| Crystal | Space group | Method | Result |
|---|---|---|---|
| orthorhombic Ta₂N₃F | Amm2, no. 38 | ML-HSE | electronic contribution to the dielectric constant 6.8 |
| trigonal CdNb₈Sr₂O₂₃ | P321, no. 150 | ML-r2SCANh | electronic contribution to the dielectric constant 5.0 |
| cubic LaF₃ | Fm3̄m, no. 225 | ML-r²SCAN | optical dielectric constant calculated with r2SCAN 2.7 |
| NaThAgN2 | P-3m1 | ML-HSEsol | electronic contribution to the dielectric constant 6.3 |
| Sr2MnF6 | Cmce | ML-r²SCAN | electronic contribution to the dielectric constant 2.3 |
| Y4MgZn3O12 | P-1 | ML-HSE | electronic contribution to the dielectric constant 4.5 |
| orthorhombic Zn₂TiZrO₆ | Ima2, no. 46 | ML-HSE | electronic contribution to the dielectric constant 4.4 |
| Nd6Ge3Se14 | I213 | ML-r²SCAN | optical dielectric constant calculated with r2SCAN 9 |
| orthorhombic SnOSe | I2₁2₁2₁, no. 24 | ML-r²SCAN | optical dielectric constant calculated with r2SCAN 5.5 |
| triclinic WLaN₄ | P1̄, no. 2 | ML-HSE | electronic contribution to the dielectric constant 7.7 |
| tetragonal Sc₂SnO₅ | P4₂/m, no. 84 | ML-r2SCANh | electronic contribution to the dielectric constant 3.8 |
| trigonal GaSiCN | P3m1, no. 156 | ML-HSE | electronic contribution to the dielectric constant 5.6 |
| triclinic BaHHf₂B₂O₈F | P1, no. 1 | ML-r²SCAN | optical dielectric constant calculated with r2SCAN 3.3 |
| rhombohedral ScBiO₃ | R3̄, no. 148 | ML-HSE | electronic contribution to the dielectric constant 4.5 |
| Na3BiSb2Se6 | P-1 | ML-r2SCAN and HSE06 | electronic contribution to the dielectric constant 8 |
| Sr2Bi2O2Se3 | C2/m | ML-HSE | electronic contribution to the dielectric constant 8 |